Surrogate-model predictions (not calculations)

Calculations on ZnO (0001) contacted by Zr with ML-r²SCAN yield an interface energy per unit area of -6.85 J/m².
Calculations on a (10-14) slab of hexagonal Hf2P3N3F4 in P6_3/mmc with an ML model of the study of adsorption in HSE06 (starting from r2SCAN's structures) yield an E_ads(S) from HSE06 of -0.93 eV.
Calculations on SiGe (110) contacted by Gd with ML-r2SCAN with HSE06 band edges (remark: this method failed a lab check; 4f levels left out) yield a Schottky barrier to the conduction band of 0.60 eV.
Calculations on Mg(0001) on NaTaO3(001) (orthorhombic perovskite structure) with ML-r2SCAN+rVV10 with HSE06 band edges yield a Schottky barrier to the conduction band of -0.16 eV.
With ML-r2SCAN+rVV10 with HSE06 band edges, we obtain for the In4Te3 (100) (Pnnm)/Ge (111) (Fd-3m) heterojunction a valence band discontinuity ΔEv (positive if higher in In4Te3) of -0.27 eV.
Calculations on orthorhombic Ba2BiCu4Sr8 in Cmmm with ML-r2SCAN+U yield an ωp of 1.78 eV.
Calculations on CeO2 (111) (Fm-3m) deposited on LaSn3 (110) (Pm-3m) with ML-r2SCAN+rVV10 (remark: this method failed a lab check) yield a work of interfacial separation of 1.40 J/m².
With ML-r²SCAN, we obtain for Sc3Pt deposited on amorphous Al2O3 (remark: a learned potential made the glass) an unrelaxed interfacial separation energy per unit area of 3.73 J/m².
With ML-r2SCAN with HSE06's shift, we obtain for amorphous Zr17.9Ta11.2Lu2.9O68.1 (remark: a learned potential made the glass; this method failed a lab check) a predicted optical band gap (Tauc) of 4.87 eV.
Calculations on triclinic Si11H12N4O7Cr in P1 with ML-r2SCAN+rVV10 yield a ΔHf of -1.22 eV per atom.
With ML-r²SCAN, we obtain for monoclinic K2Cr3S6 in C2/m a ΔHf of -1.15 eV per atom.
With ML-HSE, we obtain for tetragonal Sr3MnTi2O9 in P4/mmm an electronic dielectric constant of 5.68.